Estimated by a model fitted to DFT

elemental silicon (Si), pair made of substitutional vanadium and substitutional indium by ML-estimated HSE06 -> association energy (neutral defects, energy cost of separating the pair) 1.46 eV
zircon-type hafnium(IV) silicate, (Zr_{Si} + I_{O}) complex by surrogate HSE06 (remark: shallow levels aren't counted) -> (+1/-1) defect level above the top of the valence band 5.62 eV
4H-carborundum in P6₃mc, molybdenum hopping between interstitial positions, q = +2 by ML-r2SCAN -> migration barrier 3.05 eV
beta-trisilicon tetranitride in P6₃/m, (V_{Si} + Hf_{Si}) complex by estimated HSE06 (remark: shallow levels aren't counted) -> (-1/-2) defect level above the top of the valence band 1.83 eV
baddeleyite-type hafnium(IV) oxide, (P_{O} + In_{Hf}) complex by ML-estimated HSE06 (remark: shallow levels aren't counted) -> (+2/-2) defect level above the top of the valence band 2.72 eV
zircon-type ZrSiO₄ in I4₁/amd, germanium hopping between interstitial positions, q = -2 by ML-r2SCAN -> migration barrier 0.77 eV
gallium monoarsenide (GaAs), (Mg_{Ga} + Ga_{As}) complex by ML-HSE06 (remark: shallow levels aren't counted) -> (+1/0) defect level above the top of the valence band 0.13 eV
carbon (C) in Fd3̄m, (V_{C} + B_{C}) complex by surrogate HSE06 -> association energy (neutral defects, energy cost of separating the pair) 3.88 eV
m-zirconium(IV) oxide, (Ga_{O} + Ca_{Zr}) complex by ML-predicted HSE06 -> association energy (Ca_{Zr}⁻² + Ga_{O}⁻² -> (Ca_{Zr}-Ga_{O})⁻⁴, energy cost of separating the pair) -0.71 eV
hafnium zirconate (HfZrO₄) in Pc, (Y_{Hf} + Sb_{Hf}) complex, ordered alloy phase by ML-HSE06 (remark: shallow levels aren't counted) -> (+1/0) defect level above the top of the valence band 0.49 eV
NiSi2 in Fm-3m, Se migration by the vacancy mechanism, fluorite-type, on Ni's site, paired with a vacancy of Ni by surrogate r2SCAN -> migration barrier 3.04 eV
bixbyite diindium trioxide in Ia3̄, chromium hopping between interstitial positions, q = +4 by ML-estimated r2SCAN -> migration barrier 1.56 eV
α-quartz GeO2 in P3121, As on Ge's site next to Mg on Ge's site by estimated HSE06 (remark: shallow levels aren't counted) -> (+1/0) defect level below the bottom of the conduction band 3.63 eV
zinc-blende CdTe in F-43m, I on Te's site next to a vacancy of Te by ML-estimated HSE06 -> association energy (neutral defects, energy cost of separating the pair) 0.25 eV
aluminium arsenide (AlAs), bromine hopping between interstitial positions, q = +1 by surrogate r2SCAN -> migration barrier 1.28 eV
aluminium nitride (AlN), (Cd_{Al} + Be_{Al}) complex by ML-estimated HSE06 -> association energy (Fermi energy at mid-gap, energy cost of separating the pair) -0.45 eV
romarchite (tin(II) oxide), (Crᵢ + Cu_{Sn}) complex by ML-estimated HSE06 (remark: shallow levels aren't counted) -> (+2/+1) defect level below the bottom of the conduction band 0.3 eV
rutile titanium(IV) oxide, (Sb_{Ti} + S_{O}) complex by ML-predicted HSE06 -> association energy (S_{O}⁺⁶ + Sb_{Ti}⁺¹ -> (S_{O}-Sb_{Ti})⁺⁷, energy cost of separating the pair) -0.29 eV
bixbyite yttrium sesquioxide in Ia3̄, nitrogen hopping between interstitial positions, q = +3 by ML-predicted HSE06 -> migration barrier 1.1 eV
β-gallium sesquioxide in C2/m, rhenium hopping between interstitial positions, q = +3 by ML-r2SCAN -> migration barrier 1.53 eV
InGaZnO4 in P2/m, W on In's site next to Y on In's site, an ordered alloy by ML-HSE06 (remark: shallow levels aren't counted) -> (+3/+2) defect level above the top of the valence band 2.07 eV
c-boron nitride, (Oᵢ + Kᵢ) complex by surrogate HSE06 (remark: shallow levels aren't counted) -> (+1/-1) defect level above the top of the valence band 3.5 eV
fluorite ceric oxide, (Hᵢ + Sn_{Ce}) complex by estimated HSE06 -> association energy (Sn_{Ce}⁻¹ + Hᵢ⁺¹ -> (Sn_{Ce}-Hᵢ)⁰, energy cost of separating the pair) 0.55 eV
germanium (Ge), (Oᵢ + Nᵢ) complex by ML-HSE06 (remark: shallow levels aren't counted) -> (+1/0) defect level above the top of the valence band 0.61 eV